La15HfS48 (space group Cm); ML-HSE06; estimated energy band gap 1.31 eV
W5Si3/Si (111) Schottky junction, with Ge segregation; ML-r2SCAN with HSE06 band edges (remark: this method failed a lab check); φBn 0.53 eV
MgCuP (space group P4/nmm); ML-r2SCAN; mh 0.33 mₑ
Ca2P6O17 (space group P2_1), missing Ca atom (V_Ca), under the most favorable growth conditions for the defect; ML-r2SCAN with HSE06 band edges (remark: further charges may be stable); formation energy with the Fermi level at midgap 0.03 eV
CaPbMgPuO6 (space group Cm); ML-r2SCAN+rVV10; K0 112 GPa
orthorhombic Ni3B (010) on hexagonal Nb4AlC3 (0001); ML-r2SCAN+rVV10 (remark: this method failed a lab check); work of separation W_sep 5.09 J/m2
RaAl2ZnS5 (space group I4/mcm); ML-r2SCAN+rVV10; mh 1.47 mₑ
cubic GaSb (110) on orthorhombic Rb2PtS2 (001); ML-r2SCAN+rVV10 (remark: this method failed a lab check); work of separation W_sep 0.31 J/m2
SrVO3 on InAlP2(001); ML-r2SCAN with HSE06 band edges (remark: this method failed a lab check); φBn 1.34 eV
cubic BeSe (110)/rhombohedral CaSnF6 (11-20); ML-r2SCAN+rVV10 with HSE06 band edges; VBO (BeSe − CaSnF6) 5.75 eV
Ni (space group Fm-3m), dilute Ca solute; ML-r2SCAN; enthalpy of dissolution of the solute from its elemental form 1.81 eV
amorphous Ca22La56Ti22; ML-r2SCAN (remark: a learned potential made the glass; the modulus is about 15% above a fully relaxed glass's); E 26.0 GPa
zinc-blende AlSb (110) on rhombohedral KHoS2 (10-11); ML-r2SCAN+rVV10 (remark: this method failed a lab check); work of separation W_sep 0.44 J/m2
VO2 (space group P6/mmm); ML-r2SCAN, quasi-harmonic to first order; r2SCAN-calculated average linear thermal expansivity at T = 300 K 5.6 ppm/K
trigonal MgAl2C2 (0001) with an orthorhombic Ir2Si (100) overlayer; ML-r2SCAN+rVV10 with HSE06 band edges (remark: this method failed a lab check); φBn 1.81 eV
amorphous Ge25Se67Si8; an ML model of a learned potential; specific mass 3.70 g cm⁻³
Ca3Mn/HfO2; ML-r2SCAN (remark: a learned potential made the glass; this method failed a lab check); gate electrode EWF 3.25 eV
W (110)/ZrO2 (210) (polar orthorhombic hafnia structure) stack; ML-r2SCAN+rVV10 (remark: this method failed a lab check); work of separation W_sep 1.71 J/m2
amorphous Al0.52Mg0.41Ti0.07O1.33; ML-HSE06 (remark: a learned potential made the glass); estimated electronic band gap taking tail states into account 4.66 eV
La4ErLu3S12 (space group C2/c); ML-r2SCAN; mh 0.91 mₑ
orthorhombic BiF3 (101) on hexagonal CaIn2P2 (0001); ML-r2SCAN+rVV10 (remark: this method failed a lab check); work of separation W_sep 1.17 J/m2
Cs3CuTa8F48 (space group P-1), (0 0 1) surface plane; ML-r2SCAN+D4; surface energy 0.12 J/m2
BaZnF4 (space group Cmcm), (100) surface, from the bulk band edges; ML-HSE06; VBM depth below vacuum 7.56 eV
S3Te8 (space group P2/c); ML-r2SCAN+U; mh 0.62 mₑ
ErGa3/ZnS (001) Schottky junction; ML-r2SCAN; specific interfacial energy -0.51 J/m2
BaGd2O4 (space group Fd-3m); ML-r2SCAN (remark: without LO-TO splitting); highest Γ-point phonon frequency 542 cm^-1
amorphous W60Sb22Sn18 oxide; ML-r2SCAN (remark: a learned potential made the glass); ε(0) 11.6
cubic KMgF3 (100)/zircon-type TbVO4 (100); ML-r2SCAN+rVV10 with HSE06 band edges (remark: 4f levels left out); VBO (KMgF3 − TbVO4) -1.58 eV
amorphous Ge33S41Sb22Te4; ML-r2SCAN+rVV10 (remark: a learned potential made the glass); gravimetric density 4.30 g cm⁻³
TaN (100)/ML WSi2N4; ML-r2SCAN+rVV10; unrelaxed interfacial cleavage energy 0.76 J/m2
HfSiS/ML WSe2; ML-r2SCAN+rVV10; unrelaxed interfacial cleavage energy 0.30 J/m2
La2Y3Ga4Fe9Ir6O36 (space group P-1); ML-r2SCAN; estimated energy band gap 0.11 eV